Sr2ZrO4 [Pnma], O self-interstitial by ML-HSE06 hybrid DFT (remark: further charges may be stable) -> (+1/0) thermodynamic transition level above the valence band edge 0.66 eV
Au2O3 [Fdd2], N incorporated on the O sublattice by ML-r2SCAN with HSE06 band edges (remark: further charges may be stable) -> (+1/0) thermodynamic transition level above the valence band edge 0.29 eV
AgGaSiSe4 [I-4], Sn on Ga's site by ML-HSE06 hybrid DFT (remark: further charges may be stable) -> (+1/0) thermodynamic transition level above the valence band edge 1.75 eV
CaHf5O11 [Cmcm], O self-interstitial by ML-DD-RSH-CAM (remark: further charges may be stable) -> (+1/0) thermodynamic transition level above the valence band edge 1.76 eV
Mg3SiO [Pnma], Cl incorporated on the O sublattice by ML-r2SCAN+rVV10 with HSE06 band edges (remark: further charges may be stable) -> (+1/0) thermodynamic transition level above the valence band edge 0.63 eV
ZnHf2O5 [Cmc21], O vacancy by ML-HSE06 hybrid DFT (remark: further charges may be stable) -> (+1/0) thermodynamic transition level above the valence band edge 3.58 eV
AgGaS2 [Pmn21], Mg incorporated on the S sublattice by ML-DD-RSH-CAM (remark: further charges may be stable) -> (+1/0) thermodynamic transition level above the valence band edge 1.07 eV
Ra2OBi2 [Cmc21], Sn incorporated on the Bi sublattice by ML-r2SCAN+rVV10 with HSE06 band edges (remark: further charges may be stable) -> (+1/0) thermodynamic transition level above the valence band edge 0.07 eV
ScMoN3 [P21/m], Dy incorporated on the Sc sublattice by ML-HSE06 hybrid DFT (remark: further charges may be stable; 4f levels left out) -> (+1/0) thermodynamic transition level above the valence band edge 0.10 eV
Li2InAlTe4 [I-4], Sn incorporated on the In sublattice by ML-DD-RSH-CAM (remark: further charges may be stable) -> (+1/0) thermodynamic transition level above the valence band edge 1.84 eV
MgMoO4·Ag2O [P-1], Ag vacancy by ML-HSE06 hybrid DFT (remark: further charges may be stable) -> (+1/0) thermodynamic transition level above the valence band edge 0.20 eV
HgRh2Se4 [Fd-3m], Tm incorporated on the Hg sublattice by ML-DD-RSH-CAM (remark: further charges may be stable; 4f levels left out) -> (+1/0) thermodynamic transition level above the valence band edge 0.94 eV
BaWSeO5F2 [P21/c], O-on-F antisite defect by ML-r2SCAN with HSE06 band edges (remark: further charges may be stable) -> (+1/0) thermodynamic transition level above the valence band edge 1.35 eV
Y3GaTe6 [Cmc21], Ga-on-Te antisite defect by ML-DD-RSH-CAM (remark: further charges may be stable) -> (+1/0) thermodynamic transition level above the valence band edge 1.11 eV
RbMgF3 [P63/mmc], S incorporated on the F sublattice by ML-r2SCAN with HSE06 band edges (remark: further charges may be stable) -> (+1/0) thermodynamic transition level above the valence band edge 2.89 eV
Sr(SCN)2 [C2/c], H interstitial by ML-HSE06 hybrid DFT (remark: further charges may be stable) -> (+1/0) thermodynamic transition level above the valence band edge 2.41 eV